Estimates, from a fitted model

Columns: ML-estimated elastic constant C12 [GPa]; ML-estimated compression modulus [gigapascals]; ML-estimated thermal conductivity [W/(cm K)]; ML-estimated volume per atom [Å^3]; ML-estimated T_m [K]
rhombohedral Mn3O7Si2 (R-3c): 94, 130, 0.030, 11.28, 1591
O0.06Mo0.94: 175, 270, 0.50, 15.13, 2445
SBr4: 4.83, 9, 0.010, 32.7, 308
NaH0.92F0.08: 13.2, 23, 0.059, 14.01, 833
Hg0.04Cd0.96Se: 45.7, 52, 0.036, 28.1, 1450
Pt4Tm3: 102, 150, 0.13, 19.47, 2027
GeMg0.54Nb0.46O3: 85, 100, 0.031, 12.53, 1544
Cd5FO12P3: 67, 100, 0.019, 12.46, 1529
FePd2Sn: 137, 150, 0.28, 15.48, 1366
Dy3O14Rb3Si4: 46.4, 74, 0.019, 15.09, 1705
Y0.02Sm0.98: 25.4, 37, 0.079, 33.3, 1332
Cu0.95Au0.05: 123, 150, 2.7, 12.03, 1272
BaMg1.88Cd0.12: 16.0, 23, 0.09, 33.9, 863
Be0.03Ne0.97: 1.68, 2.1, 0.042, 17.65, 35.2
P2F0.172N0.688: 32.1, 39, 0.070, 17.64, 902
Zn0.74Fe0.18Mg0.04Mn0.04Al2O4: 171, 210, 0.077, 9.59, 2014
LiZn0.7Ba0.3P: 25.6, 52, 0.027, 18.23, 1465
Fe5.9Ni1.1: 132, 150, 0.69, 11.88, 1569
GdKO2: 55, 80, 0.048, 16.69, 2126
Pt0.17Rh0.83: 205, 270, 1.0, 13.99, 2059
C0.98Hf0.99Zr0.01: 104, 240, 0.37, 12.78, 4146
MnAs2O4: 42.4, 44, 0.026, 14.86, 949
Fe0.744Hg0.186O: 112, 140, 0.036, 11.62, 1473
Ta0.8W0.2: 168, 220, 0.46, 17.56, 3016
CuV3: 97, 170, 0.11, 13.41, 1534
Cu0.2Co2.8O4: 167, 200, 0.09, 9.38, 1666
B2CeCo2N: 120, 200, 0.10, 10.88, 1915
H2O2Sr: 29.1, 32, 0.08, 11.96, 1016
Ta5AlB2 (I4/mcm): 120, 230, 0.30, 14.26, 2670
Ni0.05Pt0.95: 240, 290, 0.57, 14.90, 1881
Al2C: 87, 140, 0.26, 12.27, 2009
Si0.6Ge0.4F4: 5.2, 11, 0.021, 14.76, 306